Values estimated by a neural network (not calculations):

* monoclinic MoNb<sub>11</sub>Rh<sub>6</sub> (space group Cm): ML-DFT-r2SCAN bulk modulus B<sub>0</sub> 224 GPa
* monoclinic Na<sub>3</sub>TlU<sub>2</sub>S<sub>6</sub> (space group C2/m): ML-DFT-r2SCAN E<sub>form</sub> -1.53 eV per atom
* trigonal Fe<sub>2</sub>AlN<sub>3</sub> (space group P3m1): ML-r2SCAN+rVV10 predicted E<sub>gap</sub> 0.61 eV
* cubic ordered Cd<sub>0.25</sub>Zn<sub>0.75</sub>Te (space group P-43m), Cd-site Li (LiCd): ML-r2SCAN+rVV10 with HSE06 band edges (remark: further charges may be stable) (-/0) defect level above the top of the valence band 0.07 eV
* orthorhombic Ti<sub>8</sub>Zn<sub>14</sub>N<sub>5</sub>O<sub>24</sub> (space group Fmm2): ML-DFT-HSE06 predicted E<sub>gap</sub> 0.61 eV
* rhombohedral Y<sub>3</sub>Ni<sub>8</sub>In (space group R3m): ML-DFT-r2SCAN predicted E<sub>gap</sub> 0.00 eV
* monoclinic Ba<sub>2</sub>CoO<sub>4</sub> (space group P2<sub>1</sub>/c): ML-DFT-HSE06 electronic dielectric constant 4.07
* 71.8SiO<sub>2</sub>-17.9Y<sub>2</sub>O<sub>3</sub>-10.3Sc<sub>2</sub>O<sub>3</sub> glass (mol%): ML-DFT-r2SCAN (remark: a learned potential made the glass) energy of formation -3.28 eV per atom
* monoclinic ScMnC (space group C2/m): ML-DFT-r2SCAN average linear thermal expansion coefficient at 300 K 8.4 ppm/K
* cesium scandium indium fluoride Cs₂ScInF₈ (space group P2₁/c): ML-DFT-r2SCAN static dielectric constant ε<sub>0</sub> 7.4
* In<sub>0.125</sub>Al<sub>0.8125</sub>Ga<sub>0.0625</sub>N/In<sub>0.25</sub>Al<sub>0.1875</sub>Ga<sub>0.5625</sub>N heterostructure, pseudomorphic on GaN(10−10): ML-HSE06 with spin–orbit coupling (remark: this method failed a lab check) conduction band offset ΔE<sub>c</sub> (positive if lower in In<sub>0.125</sub>Al<sub>0.8125</sub>Ga<sub>0.0625</sub>N) -0.86 eV
* Cd<sub>0.5625</sub>Zn<sub>0.4375</sub>Se/In<sub>0.375</sub>Ga<sub>0.625</sub>As<sub>0.875</sub>P<sub>0.125</sub> heterostructure, pseudomorphic on In<sub>0.75</sub>Al<sub>0.25</sub>As(001): ML-HSE06 with spin–orbit coupling (remark: this method failed a lab check) conduction band offset ΔE<sub>c</sub> (positive if lower in Zn<sub>0.4375</sub>Cd<sub>0.5625</sub>Se) -0.22 eV